Rough figures, taken from calculations and perturbed at random

approximate HSE06 predicts that the Li_Zn substitutional defect as a nearest neighbour of H at an interstitial site in crystalline InGaZnO4, with Ga and Zn ordered in rows has a binding energy for E_F pinned at the valence band's top of 0.57 eV.
approximate HSE06 gives interstitial Si next to substitutional P on the Si site in silicon (remark: P_Si–Si_i(0) has rearranged away from the named sites) a binding energy (attraction positive) for P_Si(+1) + Si_i(-1) → P_Si–Si_i(0) of 0.91 eV.
approximate HSE06 predicts that substitutional Ti on the Hf sublattice beside C on the O site in monoclinic HfO2 has a binding energy of the pair in charge state -2 of 0.77 eV.